Approximate values from a learned model for known or invented materials:

| compound | space group | functional | result |
|---|---|---|---|
| Se$_{6}$H$_{14}$Br$_{5}$MoI$_{2}$O$_{2}$ | P$\bar{1}$ | ML-r2SCAN+rVV10 shifted to the HSE06 gap | optical birefringence (λ → ∞) 0.203 |
| CaLaCo$_{2}$ | P$\bar{6}$ | ML-r²SCAN | reflectivity (450 nm) 52.0 % |
| Sr$_{2}$Sc$_{3}$Al$_{4}$Ge | P$\bar{4}$m2 | ML-r²SCAN | 13 component of the elastic stiffness tensor in Voigt notation 38 GPa |
| Mg$_{2}$Mn$_{3}$O$_{8}$ | Pmn2$_{1}$ | ML-r2SCAN+U | energy offset of the next same-spin conduction band 0.02 eV |